interface of ZnSe with Zn₀.₈₁₂₅Cd₀.₁₈₇₅S₀.₀₆₂₅Se₀.₉₃₇₅, (001) orientation, at the in-plane lattice constant of In₀.₁₂₅Al₀.₈₇₅As
functional: ML-HSE06 + SOC
remark: this method failed a lab check
valence band offset of ZnSe with respect to Zn₀.₈₁₂₅Cd₀.₁₈₇₅S₀.₀₆₂₅Se₀.₉₃₇₅: 0.0 eV

LaRu₂C₂ (Fddd)
functional: ML-DFT (r2SCAN)
intraband plasma frequency: 3.4 eV

Mg2SnGeN4 (I-42m)
functional: ML-hybrid DFT (HSE06)
estimated bandgap: 2.5 eV

ScRuZn₄(100) surface (F-43m)
functional: ML-DFT (r2SCAN)
workfunction: 4.1 eV

SrMgZn(102) surface (P4/nmm)
functional: ML-DFT (r2SCAN)
workfunction: 3.0 eV

amorphous Ge₀.₇₁Zr₀.₁₃Hf₀.₀₈Bi₀.₀₈O₁.₉₆
functional: ML-r2SCAN+rVV10
remark: a learned potential made the glass
elastic modulus (E): 59 GPa

NbPt₆In (P-6m2)
functional: ML-DFT (r2SCAN)
estimated bandgap: 0.0 eV

ScIr2In (Fm-3m), (331) surface
functional: ML-r2SCAN+rVV10
workfunction: 4.2 eV

amorphous Ag₇₆S₁₇Si₇
functional: ML-r2SCAN+rVV10
remark: a learned potential made the glass
per-atom formation energy: 0.0 eV per atom

Mn₄CoZnN₂(0001) surface (P-6m2)
functional: ML-DFT (r2SCAN)
r²SCAN adsorption energy of O: -1.2 eV

Sr₆Ga₁₀Al₂O₂₃(O₂) (C2)
functional: ML-DFT (r2SCAN)
ΔHf: -2.5 eV per atom

amorphous HfO₂–crystalline Zr₃W interface, interfacial oxygen 2 nm⁻²
functional: ML-DFT (r2SCAN)
remark: a learned potential made the glass; this method failed a lab check
effective work function of the metal on the dielectric: 3.6 eV

Fe in Ti at 800 K
functional: ML-DFT (r2SCAN)
free energy of solute segregation to grain boundaries: -0.4 eV

Sr₂Li₄GeO₆ (P1), neutral vacancy on the O sublattice, O-rich limit
functional: ML-DFT (r2SCAN)
defect formation enthalpy ΔHf: 4.4 eV

amorphous Al70Mg21Si9 oxide
functional: ML-DFT (r2SCAN)
remark: a learned potential made the glass
ΔE_form: -3.1 eV per atom

Ta₅Sb₄/CdSe (000-1) interface
functional: ML-DFT (r2SCAN)
specific interface energy γi: 0.6 J/m^2

CsTlTc₂S₄O₁₆ (P-1), O vacancy (V_O) diffusion, ion charge: -2, path: the easiest
functional: ML-r2SCAN on a learned potential's paths
Em: 0.9 eV

Ta3Al on amorphous Al2O3
functional: ML-DFT (r2SCAN)
remark: a learned potential made the glass
rigid work of separation: 2.2 J/m^2

Rb10MnGa9O20(OH)4 (P1)
functional: ML-r2SCAN+rVV10
estimated bandgap: 0.7 eV

amorphous Ge₇Se₃₀Te₆₃
functional: ML-r2SCAN+rVV10
remark: a learned potential made the glass
mass per unit volume: 5.3 g/cm³

amorphous As₂₃Ge₁₄S₆₃
functional: an ML model of a learned potential
density (d): 2.7 g/cm³

tetragonal XeIF₇ (001) covered by cubic TiCoSb (110)
functional: ML-r2SCAN+rVV10 with HSE06 band edges
valence band offset of TiCoSb with respect to XeIF₇: 2.5 eV

Mg₂Zn₂CdHg₃S₈ (P-1)
functional: ML-r2SCAN+rVV10
isotopically pure average lattice thermal conductivity at 300 K (r2SCAN, BTE): 1.1 W/(m·K)

amorphous Ge₂₇Sb₃₅Se₃₈
functional: ML-r2SCAN+rVV10
remark: a learned potential made the glass
elastic modulus (E): 29 GPa

Re₃B/AlP (110) interface
functional: ML-r2SCAN with HSE06 band edges
remark: this method failed a lab check
Schottky barrier height for electrons: 0.6 eV

Sr3VSn5Te2S12 (Ia-3d), (110) surface
functional: ML-r2SCAN+rVV10
surface formation energy: 0.5 J/m^2

NiHfMoO6 (P-31c)
functional: ML-r2SCAN+U
estimated bandgap: 2.3 eV

L21 Co₂FeAl (110) on top of monoclinic AlNbO₄ (001)
functional: ML-r2SCAN+rVV10 with HSE06 band edges
remark: this method failed a lab check
Schottky barrier height for electrons: 0.9 eV

SrNb₃S₆(11-21) surface (P6₃/mcm)
functional: ML-RPBE
N adsorption energy (RPBE): 0.1 eV

Zr₁₀MoBi₅ (I4/mmm)
functional: ML-DFT (r2SCAN)
bulk modulus K: 101 GPa

Sc₂Ti₅GaSi₂ (P4/mbm)
functional: ML-DFT (r2SCAN)
intraband plasma frequency: 2.0 eV

AgMg(110) on LaScO3(100) (orthorhombic perovskite structure)
functional: ML-r2SCAN+rVV10
remark: this method failed a lab check
interfacial work of separation: 1.2 J/m^2